Predictions of a model fitted to DFT (not first-principles results).

Ni2SbP9Pd4S8 (space group P21)
functional: ML-r2SCAN+rVV10 and r2SCAN
total IR intensity: 3866 km/mol